AgP3O8 (C2/m) by ML-DFT-r2SCAN => m*_DOS (electrons) 0.60 m0
CsAsSeS (P-1, triclinic) by ML-r2SCAN+rVV10 => m*_DOS (electrons) 2.28 m0